# Values estimated by a neural network for real and hypothetical materials (not simulated directly)

1. monolayer PtS2 on Re(10-10): ML-r2SCAN+rVV10 unrelaxed work of separation 4.49 J/m²
2. InOsO4 (space group Pnc2): ML-DFT-r2SCAN formation energy -1.38 eV per atom
3. Zr-terminated CaZrO3 (010) (orthorhombic perovskite type)–Pt (111) interface: ML-r2SCAN+rVV10 with HSE06 band edges electron barrier 3.05 eV
4. crystalline TaTi electrode on amorphous SiO2: ML-DFT-r2SCAN (remark: a learned potential made the glass; this method failed a lab check) effective work function 3.89 eV
5. InGaAs (87.5% In)/InAlAs (6.25% In) heterojunction, (001) orientation, at the in-plane lattice constant of GaSb: ML-HSE06 + SOC (remark: this method failed a lab check) hole barrier from the first layer into the second 0.19 eV
6. Ho2La6B (space group R-3m), (01-15) surface: ML-DFT-r2SCAN work function 2.93 eV
7. In0.125Al0.875As0.125P0.875/In0.375Ga0.625P on GaAs(110): ML-HSE06 + SOC (remark: this method failed a lab check) hole barrier from the first layer into the second -0.35 eV
8. CaZn2Pd (space group I4/mmm), (110) facet: ML-DFT-r2SCAN work function 3.06 eV